compound & symmetry & system & theory & result \\
\hline
TiCo$_2$B & Pnma & (110) surface plane & an ML model of the study of adsorption in HSE06+D4 (starting from r2SCAN's structures) & energy of adsorption of OH from the D4-corrected HSE06 hybrid functional -1.9 eV \\
TaNi4Sn & P2/c & (010) surface & an ML model of the study of adsorption in HSE06+D4 (starting from r2SCAN's structures) & E$_{ads}$(H) from HSE06+D4 -0.8 eV \\
HfTi$_2$GaB$_8$ & P6$_3$mc & (10$\bar{1}$2) surface plane & ML-RPBE & E$_{ad}$ of O using RPBE -1.8 eV \\
Cu$_2$MgIn$_2$S$_5$ & Cm & (010) surface plane & ML-r2SCAN & F adsorption energy (r2SCAN) -0.4 eV \\